Surrogate-model predictions

BN (space group F-43m), nearest-neighbor pair of a Zn atom occupying a B site and Nb substituting for B | surrogate HSE06 | energy released by the reaction Nb_B(+1) + Zn_B(-1) → Nb_B–Zn_B(0) 1.05 eV
crystalline InGaZnO4, with Ga and Zn ordered in rows, complex of a Mn_In substitution and a vacancy on the zinc site | estimated HSE06 (remark: shallow levels aren't counted) | transition level below conduction band (+2/+1) 2.33 eV
quartz (SiO2) (space group P3221), P on Si's site next to Y on Si's site | ML-predicted HSE06 (remark: shallow levels aren't counted) | (+1/0) level measured from the valence band maximum 1.15 eV
zinc-blende SiGe, substitutional B on the Si site next to Be on the Si sublattice, an ordered alloy | ML-HSE06 | charge-neutral pair binding energy -0.69 eV
4H-SiC, N on C's site next to interstitial Mn | ML-predicted HSE06 (remark: shallow levels aren't counted) | ε(+2/+1) referenced to the valence band edge 1.44 eV
bixbyite In2O3, Mo substituting for In next to a single H interstitial | surrogate HSE06 (remark: shallow levels aren't counted) | E(+2/+1) − E_VBM 2.59 eV
germanium, first-neighbour pair formed by one Al atom in place of a host Ge atom and an interstitial K atom | estimated HSE06 | binding energy (positive if they attract) (Fermi level at the valence band's top) 0.41 eV
sinoite (Si2N2O), Cl at an interstitial site next to substitutional C on the N site | ML-HSE06 (remark: shallow levels aren't counted) | ε(0/-1) above the valence band maximum 3.69 eV
zircon, ZrSiO4, Ge_Si substitutional defect paired with the I-on-O substitution at nearest-neighbour distance | ML-predicted HSE06 | binding energy for E_F pinned at mid-gap 0.27 eV
silicon, one Fe atom in an interstitial position immediately neighbouring As occupying one Si site | estimated HSE06 (remark: shallow levels aren't counted) | energy of the +1/0 transition below the conduction band bottom 0.09 eV
monoclinic HfO2 (space group P21/c), Ti occupying one Hf site next to Cd at a site normally held by Hf | surrogate HSE06 (remark: shallow levels aren't counted) | thermodynamic +1/0 level above the valence band 0.37 eV
diamond, complex of a single H interstitial and a single B atom replacing C at nearest-neighbour separation | ML-estimated HSE06 | binding energy at E_F = mid-gap 0.96 eV
w-AlN, O interstitial in the first coordination shell of Mn occupying one Al site | ML-estimated HSE06 | binding energy associated with Mn_Al(+2) + O_i(0) → Mn_Al–O_i(+2) 0.43 eV
cuprite Cu2O, Ag on Cu's site next to Ti on Cu's site | ML-estimated HSE06 (remark: shallow levels aren't counted) | +1/0 transition level relative to the CBM (downward) 0.22 eV
monoclinic ZrO2, tin on the zirconium site beside arsenic replacing an oxygen atom | surrogate HSE06 | binding energy (positive if they attract) (between neutral defects) 0.67 eV
wurtzite GaN, nearest-neighbor pair of substitutional manganese on the gallium sublattice and substitutional hafnium on the gallium sublattice | ML-estimated HSE06 (remark: shallow levels aren't counted) | transition level above valence band (+1/0) 1.2 eV